Properties predicted by machine learning for real and hypothetical materials (not first-principles results)

ML-DFT-r2SCAN gives RbNaLa2Se2S2 [R-3m, #166] (at 300 kelvin) a median phonon scattering time for heat-carrying modes of 10.3 ps.
ML-r²SCAN+rVV10 predicts that BaSr3Te4 [P63/mmc] (at 300 K) has a median phonon scattering time for heat-carrying modes of 13.0 ps.